Surrogate-model predictions for real and hypothetical materials:

LaSc2Ir3 (P4/mmm) by ML-r²SCAN (remark: probably metallic, and in good metals electrons carry most of the heat) -> minimum phonon thermal conductivity 0.638 W/mK